Values estimated by a neural network for real and hypothetical materials (not simulated directly).

[ML-HSE06] Cu2Ge3Te4 (C2/m): predicted band gap = 0.41 eV
[ML-r²SCAN] HfZnMg (P-6m2): bulk modulus = 90 GPa